Learned estimates of DFT results for known or invented materials (not calculations).

Calculations on Mg16Ni2Ir3 (space group P1, No. 1) with ML-r²SCAN yield a shear modulus of 32 GPa. With ML-r2SCAN+rVV10, we obtain for RbNaZrTe3 (space group C2/c) a mean lattice thermal conductivity with one isotope of each element at 300 K by the Boltzmann equation in r2SCAN of 0.5 W/(m K). With ML-r2SCAN+rVV10, we obtain for amorphous Hf5Se67Te28 (remark: a learned potential made the glass) a Young's modulus of 16 GPa. With ML-r²SCAN, we obtain for BaSrLuO5 (space group Cm) (at 300 K) an isotopically pure lattice thermal conductivity of 2.5 W/(m K). Calculations on YPdAuIn (space group F-43m) with ML-r²SCAN yield a plasma frequency of 6.1 eV. With ML-r2SCAN with hybrid band edges, we obtain for amorphous Ti0.8Zr0.2O2 on monolayer WSe2 (remark: a learned potential made the glass; this method failed a lab check) an electron barrier of -0.2 eV. Calculations on amorphous As46Sb39Se15 with ML-HSE06 (remark: a learned potential made the glass) yield a predicted gap without tail states of 1.4 eV. With ML-r²SCAN, we obtain for Sc3Si2B4 (space group P-62m, No. 189) a formation energy of -0.8 eV per atom.